Machine-learning estimates, not calculations

* PtGe(001) [Pnma]/Co2Si(001) [Pnma]: ML-r²SCAN+rVV10 interface separation energy 2.91 J m⁻²